{"compound": "amorphous Si0.96B0.04O0.392N1.059", "method": "ML-r2SCAN+rVV10", "remark": "a learned potential made the glass", "formation energy per atom [eV/atom]": -1.5}
{"compound": "MoSi3 on amorphous HfO2 with 4.5 O/nm² between them", "method": "ML-r2SCAN", "remark": "a learned potential made the glass", "work of adhesion Wad for rigid separation [J m⁻²]": 2.9}
{"compound": "single-layer BiOBr/TiS2", "method": "ML-r2SCAN+rVV10 with HSE06 band edges", "remark": "this method failed a lab check", "φBn [eV]": 1.1}
{"compound": "single-layer SnS2/RuAl (110)", "method": "ML-r2SCAN+rVV10 with HSE06 band edges", "remark": "this method failed a lab check", "φBn [eV]": 0.8}
{"compound": "lithium gallium sulfide (LiGa5S8)", "space_group": "P-4", "method": "ML-r2SCAN", "formation energy per atom [eV/atom]": -0.9}
{"compound": "K3(CO3)F", "space_group": "R-3c", "system": "N on O's site", "method": "ML-HSE06", "remark": "further charges may be stable", "ε(0/-) − Ev [eV]": 3.4}
{"compound": "Ir-V-Fe compound Ir2VFe", "space_group": "Fm-3m", "method": "ML-PBEsol", "electron-phonon resistivity at 300 K [μΩ cm]": 31}
{"compound": "Mg2Na3SbSe6", "space_group": "C2/m", "method": "ML-PBE0", "estimated bandgap energy [eV]": 1.6}
{"compound": "barium plutonium rhodium fluoride (BaPuRh2F12)", "space_group": "R-3", "method": "ML-r2SCAN and PBEsol+U", "ε(0)": 8}
{"compound": "strontium yttrium scandium selenide (SrYScSe4)", "space_group": "P2/m", "method": "ML-r2SCAN, quasi-harmonic to first order", "average linear CTE at room temperature (r2SCAN) [ppm/°C]": 12}
{"compound": "LiIn5Te6Se2", "space_group": "R3", "method": "ML-r2SCAN+rVV10", "estimated bandgap energy [eV]": 1.4}
{"compound": "ZrVSi on InGaAs2(110)", "method": "ML-r2SCAN", "interfacial energy per unit area (γ_int) [J m⁻²]": 0.3}
{"compound": "CuF16Nb2Xe2", "space_group": "P21/c", "method": "ML-HSE06", "estimated bandgap energy [eV]": 4.2}
{"compound": "cubic Mo3Ga (100) on top of tetragonal ZnF2 (100)", "method": "ML-r2SCAN+rVV10 with HSE06 band edges", "remark": "this method failed a lab check", "φBn [eV]": 1.4}
{"compound": "Ce-Pd-Ga compound CePdGa3", "space_group": "I4mm", "system": "(1 0 0) face", "method": "ML-r2SCAN", "WF [eV]": 4.0}
{"compound": "strontium copper uranium sulfide (Sr2Cu2US5)", "space_group": "C2/m", "method": "ML-r2SCANh", "remark": "without LO-TO splitting", "highest phonon wavenumber at q = 0 (without LO–TO splitting) [cm^-1]": 333}
{"compound": "La-Fe-Au compound La4FeAu", "space_group": "C2/c", "system": "(2 4 -1) face", "method": "ML-r2SCAN", "WF [eV]": 2.8}
{"compound": "orthorhombic Sr3As4 (010) grown on tetragonal InGaP2 (112) [zincblende (110)]", "method": "ML-r2SCAN+rVV10 with HSE06 band edges", "valence band offset (Sr3As4 relative to InGaP2) [eV]": 0.3}
{"compound": "K2PbPuS4", "space_group": "P2/m", "method": "ML-r2SCAN+rVV10", "remark": "without LO-TO splitting", "highest phonon wavenumber at q = 0 (without LO–TO splitting) [cm^-1]": 276}
{"compound": "YSbO4", "space_group": "P2/c", "method": "ML-r2SCAN", "optical permittivity ε_opt": 4.0}
{"compound": "Pu3NbSi8", "space_group": "P3m1", "method": "ML-r2SCAN", "rigidity modulus [GPa]": 77}
{"compound": "junction between PbZrxGe1−xO3 (x = 0.25) and BaxCa1−xSnO3 (x = 0.5) grown on PrScO3(001)", "method": "an ML model of a dielectric-dependent hybrid+SOC", "remark": "this method failed a lab check", "valence band offset (PbZr0.25Ge0.75O3 relative to Ba0.5Ca0.5SnO3) [eV]": 1.4}
{"compound": "amorphous In12Si8Se80", "method": "ML-r2SCAN", "remark": "a learned potential made the glass", "total dielectric constant (electronic + ionic)": 11}
{"compound": "La-Au compound LaAu2", "space_group": "P6/mmm", "system": "(21-32) face", "method": "ML-r2SCAN", "WF [eV]": 3.2}
{"compound": "Na-Hg compound Na2Hg7", "space_group": "R-3m", "system": "neutral Hg-site vacancy, Hg-rich", "method": "ML-r2SCAN", "ΔEf [eV]": 0.3}
{"compound": "junction between In0.0625Al0.6875Ga0.25Sb and Al0.6875Ga0.3125As0.625Sb0.375 grown on In0.375Ga0.625Sb(001)", "method": "ML-HSE06+SOC", "remark": "this method failed a lab check", "valence band offset (In0.0625Al0.6875Ga0.25Sb relative to Al0.6875Ga0.3125As0.625Sb0.375) [eV]": 0.0}
{"compound": "iron", "space_group": "I-43m", "system": "dilute limit of In doping", "method": "ML-r2SCAN", "solution energy referenced to the solute's elemental chemical potential [eV]": 1.0}
{"compound": "α2-Ti3Al (0001) on a C49 ZrSi2 (021) substrate", "method": "ML-r2SCAN+rVV10", "remark": "this method failed a lab check", "work of separation (WoS) [J m⁻²]": 3.7}
{"compound": "cubic SiC2N4 (111) on a rhombohedral Bi2Te2Se (0001) substrate", "method": "ML-r2SCAN+rVV10", "remark": "this method failed a lab check", "work of separation (WoS) [J m⁻²]": 0.4}
{"compound": "tantalum germanide (Ta4Ge)", "space_group": "I-4", "method": "ML-r2SCAN", "formation energy per atom [eV/atom]": -0.2}
{"compound": "Co-Au-Pd compound CoAu2Pd9", "space_group": "P4/mmm", "method": "ML-r2SCAN", "formation energy per atom [eV/atom]": 0.0}
{"compound": "Ni3Sb/c-BN (110) interface", "method": "ML-r2SCAN", "interfacial energy per unit area (γ_int) [J m⁻²]": 3.5}